Learned estimates of DFT results for possibly hypothetical materials (not calculations):

formula	space group	theory	n
orthorhombic S$_{2}$Se$_{2}$SiSr$_{2}$	Ama2	ML-HSE06	2.16
Ba2LuSi2RhO9	P1	ML-PBE0, of the electrons alone, at long wavelengths	1.85
CaSO4	I41/a	ML-r2SCAN, of the electrons alone, at long wavelengths	1.67
barium scandium ruthenium oxide Ba2ScRuO6	C2/m	ML-r2SCAN and HSE06	2.30
AmBi2S4I	P4/mmm	ML-r²SCAN	3.10
monoclinic PbMgCrF$_{7}$ (lead magnesium chromium fluoride)	P2$_{1}$/c	ML-HSE06	1.602
triclinic Cu$_{3}$Fe$_{2}$GeO$_{6}$	P1	ML-r2SCAN+U and HSE06	2.34
rhombohedral CoO$_{8}$P$_{2}$Ra	R-3	ML-HSE06	2.04